Estimated by a model fitted to DFT

formula; space group; system; functional; result
wurtzite GaN; #186; Sb_Ga-In_Ga associate; ML-estimated HSE; binding energy (positive if they attract) (Fermi level at the valence band's top) -0.01 eV
tetragonal GeO2; -; Si_Ge-Ca_Ge associate; estimated HSE; binding energy (positive if they attract) (Fermi level at mid-gap) 0.14 eV
InGaZnO4 (indium gallium zinc oxide); #10; Na_In-Na_Ga associate, an ordered alloy; ML-predicted HSE; binding energy (positive if they attract) (Fermi level at the valence band's top) 0.95 eV
monoclinic HfO2; P21/c; Ti on Hf's site next to interstitial Co; surrogate HSE; binding energy (positive if they attract) (Ti_Hf(0) + Co_i(+3) → Ti_Hf–Co_i(+3)) 0.48 eV